Estimated by a model fitted to DFT

Formula & Space group & System & Method & Remark & Result \\
\hline
zinc-blende SiGe & - & Sc-on-Si substitution paired with the B_Si substitutional defect at nearest-neighbour distance, an ordered alloy & ML-estimated HSE06 & - & pair binding energy at total charge -2 -0.18 eV \\
HfZrO4 & Pc & nearest-neighbor pair of manganese replacing a zirconium atom and substitutional magnesium on the zirconium sublattice, an ordered alloy & ML-HSE06 & shallow levels aren't counted & energy of the +2/+1 transition above the valence band top 0.54 eV \\
ceria (CeO2) & - & nearest-neighbour pair of an interstitial Cl atom and the Ce_i defect & ML-HSE06 & shallow levels aren't counted & ε(+4/+3) − E_V 2.15 eV \\
hexagonal GaN & - & oxygen in place of one nitrogen atom beside silver on the gallium site & ML-HSE06 & - & binding energy (positive if they attract) (Ag_Ga(0) + O_N(+1) → Ag_Ga–O_N(+1)) 0.6 eV \\
α-Al2O3 & - & complex of a Nb atom occupying an Al site and a vacancy on the O site & ML-estimated HSE06 & - & defect-pair binding energy for Nb_Al(+1) + v_O(+1) → Nb_Al–v_O(+2) 0.94 eV \\
monoclinic HfO2 & - & Se substituting for O in the first coordination shell of the Sc_Hf substitutional defect & estimated HSE06 & - & binding energy of the complex formed via Sc_Hf(-1) + Se_O(+4) → Sc_Hf–Se_O(+3) 1.65 eV \\
rutile SnO2 & P42/mnm & Ca substituting for Sn next to the H_i defect & surrogate HSE06 & shallow levels aren't counted & 0/-1 level relative to the VBM 0.88 eV \\
4H-SiC & - & Hf interstitial [+1] & surrogate r2SCAN & - & kinetic barrier to long-range diffusion 2.26 eV \\
sphalerite ZnSe & - & P at a site normally held by Zn and the Cl interstitial side by side & ML-estimated HSE06 & shallow levels aren't counted & distance of the 0/-1 level below the conduction band 0.12 eV \\
ZB GaAs & - & In at a Ga site next to a Nb atom occupying a Ga site & ML-estimated HSE06 & - & defect-pair binding energy for In_Ga(0) + Nb_Ga(+2) → In_Ga–Nb_Ga(+2) 0 eV \\
beta-Si3N4 & - & C on N's site next to interstitial Fe & ML-HSE06 & - & complex binding energy, C_N(0) + Fe_i(+1) → C_N–Fe_i(+1) 1.37 eV \\
β-Ga2O3 & C2/m & C on the O sublattice with the Ba-on-Ga substitution as its nearest neighbour & surrogate HSE06 & - & complex binding energy, Ba_Ga(-1) + C_O(0) → Ba_Ga–C_O(-1) -0.32 eV \\
zinc-blende BAs & - & Mn interstitial in charge state +1 & ML-r2SCAN & - & migration barrier 1.87 eV \\
alpha-quartz SiO2 & P3221 & first-neighbour pair formed by Te substituting for O and the O vacancy & estimated HSE06 & - & stabilization energy of the pair in Te_O(-1) + v_O(0) → Te_O–v_O(-1) 1.49 eV \\
diamond & - & complex of a Cr_i interstitial and a Mn_i interstitial & ML-HSE06 & shallow levels aren't counted & transition level below conduction band (0/-1) 0.43 eV \\
zircon, ZrSiO4 & - & +3 state of interstitial As & ML-estimated r2SCAN & - & migration barrier 1.29 eV \\